# Machine-learning estimates

With ML-HSE06, we obtain for Na2BiAuO4 (I4/mcm) (remark: without LO-TO splitting) a highest-frequency Γ mode without LO–TO splitting of 616 cm-1.
With ML-HSEsol, we obtain for Be2Si2As3P (C2) (remark: without LO-TO splitting) a highest-frequency Γ mode without LO–TO splitting of 587 cm-1.
With ML-PBEsol+U, we obtain for V13O14 (P-1) (remark: without LO-TO splitting) a highest-frequency Γ mode without LO–TO splitting of 549 cm-1.
Calculations on EuHBr (europium hydride bromide) (P4/nmm) with ML-r2SCAN (remark: without LO-TO splitting) yield a highest-frequency Γ mode without LO–TO splitting of 940 cm-1.
With ML-r2SCAN, we obtain for Li₄Al₂₀O₃₁ (R3) (remark: without LO-TO splitting) a highest-frequency Γ mode without LO–TO splitting of 892 cm-1.
Calculations on CaLa₂O₄ (Pnma) with ML-r2SCAN (remark: without LO-TO splitting) yield a highest-frequency Γ mode without LO–TO splitting of 575 cm-1.
Calculations on ordered Cd₀.₇₅Zn₀.₂₅Te (I4̄2m) with ML-HSEsol (remark: without LO-TO splitting) yield a highest-frequency Γ mode without LO–TO splitting of 174 cm-1.
Calculations on La₃Li₂Cu₃Sb₄O₁₂ (P6̄2m) with ML-r2SCAN+U (remark: without LO-TO splitting) yield a highest-frequency Γ mode without LO–TO splitting of 734 cm-1.
Calculations on NiRhSeO6 (P42nm) with ML-r2SCAN+U (remark: without LO-TO splitting) yield a highest-frequency Γ mode without LO–TO splitting of 760 cm-1.
With ML-r2SCAN+U, we obtain for Cs₂FeF₅ (Pnma) (remark: without LO-TO splitting) a highest-frequency Γ mode without LO–TO splitting of 544 cm-1.
With ML-r2SCAN+rVV10, we obtain for BiScS3 (Cmcm) (remark: without LO-TO splitting) a highest-frequency Γ mode without LO–TO splitting of 356 cm-1.
With ML-r2SCAN, we obtain for K5Ta2Nb3O10F10 (Cm) (remark: without LO-TO splitting) a highest-frequency Γ mode without LO–TO splitting of 963 cm-1.